Estimates, from a fitted model

For each compound: ML-estimated formation enthalpy [eV per atom]; ML-estimated volume per atom [Å³]; ML-estimated thermal conductivity λ [W/m·K]; ML-estimated Debye temperature [K]; ML-estimated fusion temperature [K]
ScO2 (scandium dioxide): -3.31, 10.66, 11.3, 685, 2200
orthorhombic RbHgCl3 (Pnma, orthorhombic): -1.41, 29.9, 0.459, 152, 590
Co2FeP: -0.41, 10.99, 9.6, 444, 1400
Ag3Ge: 0.03, 16.89, 47.6, 223, 920
Au10Zr7: -0.59, 18.86, 15.1, 241, 1800
YIn2: -0.56, 25.2, 16.1, 230, 1500
rhombohedral TlBrO3 (R3m, rhombohedral): -0.34, 17.19, 1.08, 178, 600
hexagonal AuSi (P63/mmc, hexagonal): -0.05, 17.38, 36.5, 227, 940
Pd0.88Sb0.12: -0.26, 15.33, 21.2, 238, 1400
Sr2CrZnO6: -2.44, 12.35, 2.35, 383, 1500
Ni2GeS4: -0.50, 16.72, 3.22, 354, 1200
Tb2ZnGe3O10: -2.61, 12.98, 2.52, 415, 1700
monoclinic LuO(OH) (lutetium oxyhydroxide) (P21/m, monoclinic): -2.88, 10.58, 4.08, 370, 1700
tetragonal Er3Ga2 (I4/mcm, tetragonal): -0.61, 24.7, 3.00, 228, 1500
Gd3RhO6: -3.10, 13.47, 2.70, 382, 2300
Er2Co5O9: -2.14, 10.95, 4.51, 423, 1900
Gd2Al3Cd6Rh3: -0.55, 19.45, 18.2, 245, 1400
Ba3SbSe4: -1.75, 33.3, 0.72, 195, 1500
YZr13: -0.06, 23.9, 13.8, 267, 1800
MgN: -0.69, 11.30, 10.7, 710, 1600
PbSe3: -0.28, 26.9, 0.88, 153, 890
K2NaBiCl6: -1.71, 29.2, 0.59, 189, 790
HoCd: -0.40, 25.3, 20.5, 216, 1500
Ag2FeSe4Sn: -0.31, 25.8, 0.72, 179, 980